Machine-learning estimates, not calculations

compound, theory, work of separation W_sep [J/m^2]
TiGe2(111) covered by Nb5Si3(100), ML-estimated r2SCAN+rVV10, 3.48
P42/mnm TiO2(110) on P-4m2 HgCdTe2(100) [zincblende (110)], ML-estimated r2SCAN+rVV10, 0.55